Estimated by a model fitted to DFT

SiC (space group P63mc, hexagonal), vacancy-mediated Sr diffusion on the C sublattice, 4H, 2+ charge state | ML-predicted r2SCAN | migration barrier 4.49 eV